Predictions of a model fitted to DFT for possibly hypothetical materials (not first-principles results):

With ML-r²SCAN, we obtain for the (001) surface of tetragonal Mo₂Sr₃O₇ (space group No. 139) a work function Φ of 1.52 eV.